Calculated results with some random noise added

Calculations on S on the O sublattice adjacent to Si on the Hf sublattice in monoclinic HfO2 with approximate HSE06 (remark: some electrons of S_O–Si_Hf(-2) may be the host's own; a level of S_O–Si_Hf may be missing) yield a 0/-2 level, VBM-referenced of 5.26 eV.
With approximate HSE06, we obtain for a complex of As substituting for Si and substitutional Sc on the Si site at nearest-neighbour separation in 4H-SiC an energy released by the reaction As_Si(+1) + Sc_Si(-1) → As_Si–Sc_Si(0) of 0.34 eV.